Surrogate-model predictions for known or invented materials (not calculations).

amorphous As37Ag2Se61 was studied in ML-r2SCAN+rVV10 (remark: a learned potential made the glass), where its mass density ρ_m equals 4.53 g/cc.